Machine-learning estimates, not calculations

compound	method	remark	ideal work of separation [J m-2]
I4/mmm MoSi2(101) on I4/mmm Ca4Sb2O(001)	ML-predicted r²SCAN+rVV10	this method failed a lab check: work of separation	1.1
P63/m Nb3Se4(10-10) on Fd-3m Si(111)	ML-predicted r²SCAN+rVV10	this method failed a lab check: work of separation	1.8
R-3m NaYS2(0001) on P63mc PbI2(0001)	ML-predicted r²SCAN+rVV10	-	0.3
Mo(110)/VB(111)	ML-predicted r²SCAN+rVV10	this method has passed no lab check, and failed one on pairs that react	5.2
KLuS<sub>2</sub>(10-11) (R-3m)/NaInS<sub>2</sub>(10-14) (R-3m) junction	ML-predicted r²SCAN+rVV10	-	0.4
MoP(10-11) (P-6m2)/Ga(100) (Cmce) junction	ML-predicted r²SCAN+rVV10	-	2.5
Ba<sub>2</sub>Nb<sub>5</sub>O<sub>9</sub>(001) (P4/mmm)/AlGaAs<sub>2</sub>(100) (P-4m2) [zincblende (110)] junction	ML-predicted r²SCAN+rVV10	this method failed a lab check: work of separation	0.9
Zr(10-10) (P6<sub>3</sub>/mmc)/PbO(100) (Pbcm) junction	ML-predicted r²SCAN+rVV10	this method failed a lab check: work of separation	1.5
Yb(100) (Fm-3m)/Al(100) (Fm-3m) junction	ML-predicted r²SCAN+rVV10	-	1.9
Mo<sub>2</sub>N(100) (I4<sub>1</sub>/amd)/Na<sub>2</sub>Te(111) (Fm-3m) junction	ML-predicted r²SCAN+rVV10	this method failed a lab check: work of separation	0.6
Pa-3 PdAs2(110) on Pm-3m BaZrO3(110)	ML-predicted r²SCAN+rVV10	this method failed a lab check: work of separation	1.2
Tb(10-10) (P6<sub>3</sub>/mmc)/NbIr(110) (P4/mmm) junction	ML-predicted r²SCAN+rVV10	-	3.7